ML estimates for real and hypothetical materials (not first-principles results):

| Crystal | Space group | Method | Single-crystal elastic constant C13 [GPa] |
|---|---|---|---|
| Ti3MoHg2 intermetallic | Cmmm | ML-r2SCAN meta-GGA | 105 |
| Sr2TlIrO6 | P21 | ML-r2SCAN meta-GGA | 90 |
| Cu2Ge5Te6Pd3S9 | Pmm2 | ML-r2SCAN+rVV10 | 20 |
| cesium actinium fluoride (CsAcF4) | P4/mmm | ML-r2SCAN meta-GGA | 33 |
| CuSc2Se4 | C2/m | ML-r2SCAN+rVV10 | 41 |
| Zr3Si2P4 | C2/c | ML-r2SCAN+rVV10 | 71 |
| Ni(C2H4)3(CO3)2 | P-3c1 | ML-r2SCAN+rVV10 | 13 |
| CoCuAs2O7 | P1 | ML-r2SCAN+U | 78 |
| V10Ba6Ge5N13 | P3m1 | ML-r2SCAN meta-GGA | 33 |
| LiZnP | P4/nmm | ML-r2SCAN meta-GGA | 31 |
| YTeCr4 | I-4m2 | ML-r2SCAN meta-GGA | 38 |
| InGa3AgBiTe6S2 | Pm | ML-r2SCAN+rVV10 | 17 |